A fitted model's guesses for known or invented materials.

Task: estimate the ML-r²SCAN result for BaAu4Si [Cmcm, no. 63].
Answer: product of resistivity and electron mean free path along the most favourable axis 19.3 ×10⁻¹⁶ Ω m²